Estimated by a model fitted to DFT

{"formula": "BaNbO3 (100) on BaMoO3 (110)", "xc": "ML-r2SCAN+rVV10", "W_sep [J m⁻²]": 1.72}
{"formula": "Ru5Si3 (010) on Ba2SnO4 (001)", "xc": "ML-r2SCAN+rVV10", "remark": "this method failed a lab check: work of separation", "W_sep [J m⁻²]": 1.49}
{"formula": "NbAs2 (20-1) on MgCu2 (100)", "xc": "ML-r2SCAN+rVV10", "W_sep [J m⁻²]": 2.26}
{"formula": "Cu2GeTe3 (010) on PbSe (110)", "xc": "ML-r2SCAN+rVV10", "remark": "this method failed a lab check: work of separation", "W_sep [J m⁻²]": 0.73}
{"formula": "MgAl2O4 (111) on TlF3 (010)", "xc": "ML-r2SCAN+rVV10", "W_sep [J m⁻²]": 2}
{"formula": "Cu3Au (100) on Hf2Ge (101)", "xc": "ML-r2SCAN+rVV10", "W_sep [J m⁻²]": 3.47}
{"formula": "Al (100) on Hf (10-11)", "xc": "ML-r2SCAN+rVV10", "W_sep [J m⁻²]": 3.42}
{"formula": "ScGe (010) on ZrTe3 (10-1)", "xc": "ML-r2SCAN+rVV10", "W_sep [J m⁻²]": 1.5}
{"formula": "Pbcm CaNb2O4(010) on R-3 CaPtF6(11-20)", "xc": "ML-r2SCAN+rVV10", "W_sep [J m⁻²]": 2.97}
{"formula": "TiAlN2 (001) [rock salt (100)] on MgSe (100)", "xc": "ML-r2SCAN+rVV10", "remark": "this method failed a lab check: work of separation", "W_sep [J m⁻²]": 0.9}
{"formula": "CoSi (100) on Co2AlSi2 (11-20)", "xc": "ML-r2SCAN+rVV10", "W_sep [J m⁻²]": 3.27}
{"formula": "KPrO2 (10-14) on Na2O (110)", "xc": "ML-r2SCAN+rVV10", "W_sep [J m⁻²]": 0.84}
{"formula": "HfB12 (100) on YZn (100)", "xc": "ML-r2SCAN+rVV10", "W_sep [J m⁻²]": 4.15}
{"formula": "P-3m1 SrMg2As2(0001) on I4/mmm Bi2O2Se(103)", "xc": "ML-r2SCAN+rVV10", "W_sep [J m⁻²]": 1.06}
{"formula": "LiO (11-20) on La2Hf2O7 (110)", "xc": "ML-r2SCAN+rVV10", "W_sep [J m⁻²]": 0.97}
{"formula": "WO3 (−101)/W (110) interface", "xc": "ML-r2SCAN+rVV10", "remark": "this method failed a lab check: a work of adhesion's change between two substrates", "W_sep [J m⁻²]": 1.37}
{"formula": "YAlO3 (010)/Al3Sc (111) interface", "xc": "ML-r2SCAN+rVV10", "remark": "this method failed a lab check: a work of adhesion's change between two substrates", "W_sep [J m⁻²]": 2.13}
{"formula": "TbHg (111) on TiAl (001)", "xc": "ML-r2SCAN+rVV10", "W_sep [J m⁻²]": 3.03}
{"formula": "fcc Co (111) on V6C5 (0001)", "xc": "ML-r2SCAN+rVV10", "W_sep [J m⁻²]": 5.02}
{"formula": "R-3m LiPb(10-11) on Pm-3m PbTiO3(100)", "xc": "ML-r2SCAN+rVV10", "remark": "this method failed a lab check: work of separation", "W_sep [J m⁻²]": 1.75}
{"formula": "P4/nmm WO3(001) on R-3m KLaO2(10-14)", "xc": "ML-r2SCAN+rVV10", "W_sep [J m⁻²]": 0.47}
{"formula": "LaGaO3 (100) on SrHfO3 (001)", "xc": "ML-r2SCAN+rVV10", "W_sep [J m⁻²]": 3.08}
{"formula": "Sn (100) on InF3 (0001)", "xc": "ML-r2SCAN+rVV10", "remark": "this method failed a lab check: work of separation", "W_sep [J m⁻²]": 0.53}
{"formula": "PdCoO2 (0001) on LiTl (110)", "xc": "ML-r2SCAN+rVV10", "W_sep [J m⁻²]": 3.51}
{"formula": "CuGaTe2 (110) on NiF2 (101)", "xc": "ML-r2SCAN+rVV10", "W_sep [J m⁻²]": 0.36}
{"formula": "rhombohedral Al2O3 (0001) on Ba2PdF6 (111)", "xc": "ML-r2SCAN+rVV10", "W_sep [J m⁻²]": 1.27}
{"formula": "NbGa3 (101) on Y5Ge3 (10-10)", "xc": "ML-r2SCAN+rVV10", "W_sep [J m⁻²]": 2.69}
{"formula": "Mo (110) on ZnCN2 (110)", "xc": "ML-r2SCAN+rVV10", "remark": "this method failed a lab check: work of separation", "W_sep [J m⁻²]": 1.54}
{"formula": "Tc (0001) on GaAs (110)", "xc": "ML-r2SCAN+rVV10", "remark": "this method failed a lab check: work of separation", "W_sep [J m⁻²]": 2.32}
{"formula": "Re (10-10) on TcP3 (100)", "xc": "ML-r2SCAN+rVV10", "remark": "this method failed a lab check: work of separation", "W_sep [J m⁻²]": 3.85}
{"formula": "AlGaN2 (100) [wurtzite (11-20)] on Rb2PtC2 (10-10)", "xc": "ML-r2SCAN+rVV10", "W_sep [J m⁻²]": 0.53}
{"formula": "α-W (110) on V3B4 (112)", "xc": "ML-r2SCAN+rVV10", "W_sep [J m⁻²]": 5.84}